formula & space group & case & method & remark & result \\
\hline
K2SrSnS4 & R3c & - & ML-r²SCAN & - & hole effective mass 2.07 m_0 \\
Na2CuCrF7 & R-3 & - & ML-r2SCAN+U & - & shear modulus of elasticity 30.8 GPa \\
NiO9Sb2Sr3 & P6_3/mmc & - & ML-r2SCAN+U & - & shear modulus of elasticity 53 GPa \\
MnSb2Zr5 & I4/mcm & - & ML-r2SCAN, quasi-harmonic to first order & - & α_V/3 at room temperature (r2SCAN) 9.5 ppm/°C \\
Ba5In2Se8 & Cmcm & - & ML-HSE06 & - & estimated electronic band gap 2.58 eV \\
CsLi2Sb & Fm-3m & magnesium-for-lithium substitution (MgLi) & ML-DD-RSH-CAM & further charges may be stable & (+1/0) CTL above the VBM 1.65 eV \\
BaS2Zn & Pna2_1 & (110) surface plane & ML-r²SCAN & - & E_vac − E_VBM 4.62 eV \\
rhombohedral NaHoS2 (0001)/monoclinic BiVO4 (010) heterointerface & - & - & ML-r2SCAN+rVV10 with HSE06 band edges & 4f levels left out & VBM of NaHoS2 relative to BiVO4 2.62 eV \\
As2LaPtSr & P321 & - & ML-r²SCAN & - & bulk modulus B 71 GPa \\
tetragonal ZnSiAs2 (100)/tetragonal PbTiO3 (100) heterointerface & - & - & ML-r2SCAN+rVV10 with HSE06 band edges & - & VBM of ZnSiAs2 relative to PbTiO3 0.61 eV \\
P4/mmm FePt(100) on I4/mcm CsN3(001) & - & - & ML-r2SCAN+rVV10 with HSE06 band edges & this method failed a lab check & φ_Bn 2.87 eV \\
AgCa8Ga6Pd7 & P4/mmm & - & ML-r²SCAN & - & intrinsic resistivity at 300 K 29.5 uOhm cm \\
Au4Cu2HfS8Ta & C2/m & (001) surface plane & ML-r²SCAN & - & surface energy γ 0.31 J/m2 \\
melt-quenched amorphous Nb14Si5Te75Se6 & - & - & ML-r2SCAN+rVV10 & a learned potential made the glass & Young's modulus 21.3 GPa \\
Ca2Ge & Pnma & (001) surface plane & ML-r²SCAN & - & E_vac − E_VBM 2.69 eV \\
AuPdTa & Imm2 & - & ML-r²SCAN & - & intrinsic resistivity at 300 K 16.2 uOhm cm \\
Ca2Si3Zn & Fmmm & - & ML-r²SCAN & - & unscreened plasma frequency 3.75 eV \\
NaSbO3/K0.5Na0.5Ta0.25Nb0.75O3 on SrSnO3(001) & - & - & an ML model of a dielectric-dependent hybrid+SOC & this method failed a lab check & VBM of NaSbO3 relative to K0.5Na0.5Ta0.25Nb0.75O3 -0.54 eV \\
NiPdZn2 & P4/mmm & - & ML-r²SCAN & - & estimated electronic band gap 0.00 eV \\
Mg3TeSN6 & Pc & (010) surface & ML-r2SCAN+rVV10 & - & surface energy γ 1.11 J/m2 \\
amorphous Sb16Se84 & - & - & an ML model of a learned potential & - & mass density (ρ) 4.61 g/cc \\
AsLaRh2Si & Cmcm & (101) surface plane & ML-RPBE & - & RPBE adsorption energy of CH3 0.69 eV \\
As & R-3m & dilute Hf solute & ML-r2SCAN+rVV10 & - & solution enthalpy referenced to the pure solute element -0.21 eV \\
AlGaP (Al fraction 0.625)/InAsP (P fraction 0.875) on InAs(110) & - & - & ML-HSE06+SOC & this method failed a lab check & CBM of InAs0.125P0.875 relative to Al0.625Ga0.375P -0.12 eV \\
TaSi2 on GaAs(110) & - & - & ML-r²SCAN & - & interface energy 1.57 J/m2 \\
P-3m1 Ta2C(01-11) on R3m MoS2(0001) & - & - & ML-r2SCAN+rVV10 & this method failed a lab check & work of interfacial separation 1.29 J/m2 \\
SbSiTi & P4/nmm & - & ML-PBEsol+SOC & - & intrinsic resistivity at 300 K 21.2 uOhm cm \\
AlAsSi2 & R3m & germanium-for-arsenic substitution (GeAs) & ML-HSE06 & further charges may be stable & (0/−1) CTL above the VBM 0.16 eV \\
NaBa3BiO6 & R-3c & - & ML-r²SCAN & - & ion-clamped dielectric constant 3.93 \\
LaTe on Si(001), with segregated Se & - & - & ML-r²SCAN & - & interface energy 0.28 J/m2 \\
CdNb6Si & P-4 & - & ML-r²SCAN & - & heat of formation -0.13 eV per atom \\
AsSnTi & I4/mmm & - & ML-r²SCAN & - & estimated electronic band gap 0.00 eV \\